Surrogate-model predictions

When an YH2(110) [Fm-3m]/Cr(110) [Im-3m] junction is calculated with ML-predicted r2SCAN+rVV10, the work of separation (WoS) is 1.9 J m-2.
We ran ML-predicted r2SCAN+rVV10 on a TaNi3(010) [Pmmn]/LaMg(110) [Pm-3m] junction and found that its work of separation (WoS) is 3.6 J m-2.
When Fd-3m HfMo2(110) on Pnma Ir2Si(010) is calculated with ML-predicted r2SCAN+rVV10, the work of separation (WoS) is 5.45 J m-2.
When F-43m GaAs(110) on R-3m CuRhO2(01-12) is calculated with ML-predicted r2SCAN+rVV10, the work of separation (WoS) is 1.19 J m-2.
We ran ML-predicted r2SCAN+rVV10 on a Pt(100) [Fm-3m]/Nb5Si3(100) [I4/mcm] junction and found that its work of separation (WoS) is 5.68 J m-2.
We ran ML-predicted r2SCAN+rVV10 on P4/mmm PdHg(111) on Pm-3m SrHg(100) and found that its work of separation (WoS) is 2.38 J m-2.
We ran ML-predicted r2SCAN+rVV10 on Fd-3m Ca2Ta2O7(110) on P-43m Cu3VS4(110) and found that its work of separation (WoS) is 0.7 J m-2.
We ran ML-predicted r2SCAN+rVV10 on Pm-3m Fe4N(110) on Pnma Cr3C(010) and found that its work of separation (WoS) is 6.06 J m-2.
We ran ML-predicted r2SCAN+rVV10 on Pm-3m ThRh3(100) on Fm-3m La(110) and found that its work of separation (WoS) is 4.49 J m-2.
When Pnma TaVO5(010) on R-3m NaYS2(0001) is calculated with ML-predicted r2SCAN+rVV10, the work of separation (WoS) is 0.59 J m-2.
We ran ML-predicted r2SCAN+rVV10 on a WB(001) [I4_1/amd]/SiO2(001) [I-42d] junction (remark: this method failed a lab check: work of separation) and found that its work of separation (WoS) is 1.65 J m-2.
When P63/mmc AlTi4N3(0001) on R-3c Ni3C(01-12) is calculated with ML-predicted r2SCAN+rVV10, the work of separation (WoS) is 5.22 J m-2.
When a Mg3Sb2(0001) [P-3m1]/BN(111)A [F-43m] junction is calculated with ML-predicted r2SCAN+rVV10, the work of separation (WoS) is 1.72 J m-2.
We ran ML-predicted r2SCAN+rVV10 on an Ag(111) [Fm-3m]/TiAl3(001) [I4/mmm] junction and found that its work of separation (WoS) is 2.52 J m-2.
We ran ML-predicted r2SCAN+rVV10 on an YPO4(110) [I4_1/amd]/ScAl3N4(010) [Cm] [wurtzite (11-20)] junction and found that its work of separation (WoS) is 0.98 J m-2.
When a ScSb(100) [Fm-3m]/RuP2(101) [Pnnm] junction is calculated with ML-predicted r2SCAN+rVV10 (remark: this method failed a lab check: work of separation), the work of separation (WoS) is 1.85 J m-2.